These calculated values have been blurred a little, so none is exact.

For diffusion of interstitial B in rhombohedral YOF (R-3m, rhombohedral, q=+3) (remark: In r2SCAN a form with the displaced host atom further from the guest, or the host further rearranged, lies up to 0.2 eV below the lowest compact form; In r2SCAN the search met a form with two or more host atoms on other elements' sites, 1.2 eV under the path's top), approximate r2SCAN gives the migration barrier in the (0 0 1) plane as 1.01 eV.
In this work, the migration barrier in the (0 0 1) plane for Sb migration by the interstitial mechanism in La2O3 (P-3m1, hexagonal, charge +5) at the approximate r2SCAN level is 2.4 eV.
We report the approximate HSE06 migration barrier in the (0 0 1) plane for diffusion of the P(Si)-V(Si) complex in hexagonal SiC (P63mc, 4H, q=-2, unpaired electrons: 1) as about 3.39 eV.
Approximate r2SCAN | diffusion of interstitial Cu in cubic Si (Fd-3m, diamond-cubic, q=+1) | migration barrier for 3D percolation | 0.22 eV
Question: For diffusion of interstitial Ga in trigonal GeO2 (P3121, α-quartz, q=+3), what is the [0 0 1] migration barrier in approximate HSE06? Answer: 0.30 eV.
Here the migration barrier for 3D percolation for diffusion of interstitial Zr in cubic GaSb (F-43m, zinc-blende, q=+1, unpaired electrons: 3) (remark: If the spin changes on the way, to 1 unpaired electrons, the barrier in r2SCAN could be as low as 1.47 eV) is given by approximate r2SCAN as about 1.78 eV.
With the approximate HSE06 functional, the migration barrier for 3D percolation for Ag migration by the interstitial mechanism in CaF2 (Fm-3m, fluorite-type, charge 0, unpaired electrons: 1) works out to about 1.0 eV.
[approximate HSE06] The migration barrier for 3D percolation for diffusion of interstitial W in cubic Y3Al5O12 (Ia-3d, garnet, q=+2, unpaired electrons: 2) is 1.2 eV.
In this work, the [0 1 0] migration barrier for diffusion of interstitial Br in monoclinic Al2O3 (C2/m, θ-phase, q=-1) (remark: In r2SCAN a form with the displaced host atom further from the guest, or the host further rearranged, lies up to 0.5 eV below the lowest compact form) at the approximate r2SCAN level is 1.5 eV.
The entry for P migration by the vacancy mechanism in CdTe (F-43m, zinc-blende, on Te's site, paired with a vacancy of Te, charge +1) records the approximate r2SCAN migration barrier for 3D percolation as 1.7 eV.
The [1 0 0] migration barrier obtained with approximate HSE06 for P migration by the interstitial mechanism in HfZrO4 (Pc, ordered ferroelectric, charge +5) (remark: r2SCAN's barrier changed by -0.33 eV from the smaller supercell to the larger, so it may not be converged in the cell's size) is about 2.09 eV.
Based on approximate r2SCAN, the migration barrier for 3D percolation for diffusion of interstitial P in cubic Cu2O (Pn-3m, cuprite, q=+1) (remark: At the highest saddle the closed shell isn't the lowest electronic state) is estimated at about 1.39 eV.
Within approximate r2SCAN, the migration barrier in the (0 0 1) plane for diffusion of interstitial S in hexagonal WSe2 (P63/mmc, bulk 2H, q=0) comes to 0.98 eV.
